Estimates for ideal, clean interfaces

Task: estimate the ML-estimated r2SCAN+rVV10 result for a film of rhombohedral RbSmSe2 (0001) on cubic GaP (111)B.
Answer: work of separation 0.5 J/m²

Q: What does ML-estimated r2SCAN+rVV10 give for a film of α-Ti2Se (110) on t-HfO2 (101) (remark: this method failed a lab check: work of separation)?
A: The work of separation is 2.2 J/m².

Task: estimate the ML-estimated r2SCAN+rVV10 result for I-42m Cu2CdSnTe4(101) on Pm-3m TlCl(110).
Answer: work of separation 0.4 J/m²

Task: estimate the ML-estimated r2SCAN+rVV10 result for K (110) on top of LiCl (001) (remark: this method failed a lab check: a work of adhesion's change between two substrates).
Answer: work of separation 0.3 J/m²

Q: What does ML-estimated r2SCAN+rVV10 give for CoAl (110) on top of NaTaO3 (010) (remark: this method failed a lab check: a work of adhesion's change between two substrates)?
A: The work of separation is 0.6 J/m².

Q: What does ML-estimated r2SCAN+rVV10 give for a film of trigonal Ta2C (01-11) on cubic MgAg (110)?
A: The work of separation is 2.4 J/m².

Q: What does ML-estimated r2SCAN+rVV10 give for a film of hexagonal Tc (10-10) on hexagonal AlB2 (0001)?
A: The work of separation is 4.5 J/m².

Task: estimate the ML-estimated r2SCAN+rVV10 result for a film of MgCu2-type YNi2 (110) on tetragonal CdSnAs2 (110) (remark: this method failed a lab check: work of separation).
Answer: work of separation 2.7 J/m²

Q: What does ML-estimated r2SCAN+rVV10 give for Fm-3m Yb(111) on Fm-3m PaN(111)?
A: The work of separation is 1.8 J/m².

Q: What does ML-estimated r2SCAN+rVV10 give for a film of rhombohedral InSe (0001) on cubic HgF2 (111)?
A: The work of separation is 0.5 J/m².

Task: estimate the ML-estimated r2SCAN+rVV10 result for Pt (001) on top of AlPO4 (10−12) (remark: this method failed a lab check: a work of adhesion's change between two substrates).
Answer: work of separation 0.7 J/m²

Task: estimate the ML-estimated r2SCAN+rVV10 result for TiAl(101) on Si-ended Mo3Si(110) (A15 structure) (remark: this method has passed no lab check, and failed one on pairs that react).
Answer: work of separation 3.6 J/m²

Task: estimate the ML-estimated r2SCAN+rVV10 result for a film of cubic V3Ge (100) on cubic Rb2S (111) (remark: this method failed a lab check: work of separation).
Answer: work of separation 0.9 J/m²

Task: estimate the ML-estimated r2SCAN+rVV10 result for a film of bct In (001) on monoclinic NbTe2 (10-1).
Answer: work of separation 0.6 J/m²

Q: What does ML-estimated r2SCAN+rVV10 give for a film of orthorhombic ZrPtGe (100) on tetragonal YSi2 (101)?
A: The work of separation is 3.4 J/m².

Task: estimate the ML-estimated r2SCAN+rVV10 result for a film of face-centered cubic Pd (110) on orthorhombic Sb2Se3 (100) (remark: this method failed a lab check: work of separation).
Answer: work of separation 2.1 J/m²

Task: estimate the ML-estimated r2SCAN+rVV10 result for a film of tetragonal PrOBr (001) on cubic C (100).
Answer: work of separation 0.5 J/m²

Q: What does ML-estimated r2SCAN+rVV10 give for a film of hexagonal YSi2 (10-11) on cubic RuAl (111)?
A: The work of separation is 4.6 J/m².

Q: What does ML-estimated r2SCAN+rVV10 give for Fm-3m Pd(111) on Fm-3m HfO2(111) (remark: this method failed a lab check: work of separation)?
A: The work of separation is 1.2 J/m².

Task: estimate the ML-estimated r2SCAN+rVV10 result for Fm-3m La(100) on Pm-3m ErMg(100).
Answer: work of separation 2 J/m²

Q: What does ML-estimated r2SCAN+rVV10 give for a film of defect chalcopyrite ZnAl2Se4 (100) on cubic SrO (100)?
A: The work of separation is 0.3 J/m².

Q: What does ML-estimated r2SCAN+rVV10 give for a film of rhombohedral Bi (0001) on tetragonal La2O2Te (102) (remark: this method failed a lab check: work of separation)?
A: The work of separation is 0.3 J/m².

Task: estimate the ML-estimated r2SCAN+rVV10 result for a film of cubic HfC (100) on cubic Ca (111).
Answer: work of separation 1.7 J/m²

Q: What does ML-estimated r2SCAN+rVV10 give for a film of α-Co2Si (100) on cubic BAs (110) (remark: this method failed a lab check: work of separation)?
A: The work of separation is 3.2 J/m².

Q: What does ML-estimated r2SCAN+rVV10 give for Cmc21 MoP2(111) on P-3m1 ZrSe2(0001) (remark: this method failed a lab check: work of separation)?
A: The work of separation is 0.5 J/m².

Q: What does ML-estimated r2SCAN+rVV10 give for a film of A15 W (100) on cubic KBr (110) (remark: this method failed a lab check: work of separation)?
A: The work of separation is 0.6 J/m².

Q: What does ML-estimated r2SCAN+rVV10 give for La (111) on top of La2SiO5 (100) (remark: this method failed a lab check: a work of adhesion's change between two substrates)?
A: The work of separation is 1.3 J/m².

Task: estimate the ML-estimated r2SCAN+rVV10 result for Pbam Y4C5(110) on I41/a SrZnF4(112) (remark: this method failed a lab check: work of separation).
Answer: work of separation 1.7 J/m²

Task: estimate the ML-estimated r2SCAN+rVV10 result for a film of cubic Pd16S7 (110) on tetragonal NbRu (101).
Answer: work of separation 4 J/m²

Q: What does ML-estimated r2SCAN+rVV10 give for a film of MgCu2-type ScNi2 (111) on NaCl-type PaAs (100)?
A: The work of separation is 3.2 J/m².

Q: What does ML-estimated r2SCAN+rVV10 give for a film of rhombohedral SnSb2Te4 (0001) on orthorhombic AlTaO4 (001)?
A: The work of separation is 0.3 J/m².

Q: What does ML-estimated r2SCAN+rVV10 give for Ir(111) on YOF(0001) (rhombohedral oxyfluoride structure) (remark: this method failed a lab check: a work of adhesion's change between two substrates)?
A: The work of separation is 0.5 J/m².